Values estimated by a neural network for materials that may not exist:

crystal	space group	method	result
AgNi4(PO4)3	Pnnm	ML-r2SCAN shifted to the HSE06 gap	direct absorption at 589 nm 0.0 per μm
LaIn4Ge10RuPt8	C2	ML-DFT (r2SCAN)	cohesive energy 4.88 eV/atom
Y5NiCu4	P4/mmm	ML-DFT (r2SCAN)	colour CIELAB (L*) 70.0
CaAu4Ni2	C2/m	ML-DFT (r2SCAN)	sunlight absorbed by an opaque piece 38.5 %